Machine-learning estimates, not calculations

NiGe(011)/Ru5Si3(010) stack; ML-predicted r²SCAN+rVV10; work of interfacial separation: 3 J/m^2
P63/mmc Ti(10-10) on P-4m2 InGaAs2(100) [zincblende (110)]; ML-predicted r²SCAN+rVV10 (remark: this method failed a lab check: work of separation); work of interfacial separation: 2.91 J/m^2
W2C(111)/InTaO4(11-1) stack; ML-predicted r²SCAN+rVV10 (remark: this method failed a lab check: work of separation); work of interfacial separation: 2.39 J/m^2
Ti3SiC2(0001)/MgSiAs2(100) stack; ML-predicted r²SCAN+rVV10 (remark: this method failed a lab check: work of separation); work of interfacial separation: 3.52 J/m^2
PrH2(111)/Hf3Al3C5(0001) stack; ML-predicted r²SCAN+rVV10; work of interfacial separation: 1.81 J/m^2
SnSb2Te4(0001)/LaCuO2(11-20) stack; ML-predicted r²SCAN+rVV10; work of interfacial separation: 0.43 J/m^2
RbH(110)/AlSb(110) stack; ML-predicted r²SCAN+rVV10; work of interfacial separation: 1.18 J/m^2
Pnma YScO3(100) on P4/nmm SmSF(001); ML-predicted r²SCAN+rVV10; work of interfacial separation: 1.04 J/m^2
Ti3Se4(10-10)/Pb(100) stack; ML-predicted r²SCAN+rVV10; work of interfacial separation: 0.85 J/m^2
Cr(110) deposited on IrO2(100) (rutile type); ML-predicted r²SCAN+rVV10 (remark: this method has passed no lab check, and failed one on pairs that react); work of separation (WoS): 4.79 J/m^2
Mo5Si3(110)/Y2C(10-14) stack; ML-predicted r²SCAN+rVV10; work of interfacial separation: 2.59 J/m^2
P213 PtAl(111) on C2/c Y2SiO5(10-1); ML-predicted r²SCAN+rVV10 (remark: this method failed a lab check: work of separation); work of interfacial separation: 1.24 J/m^2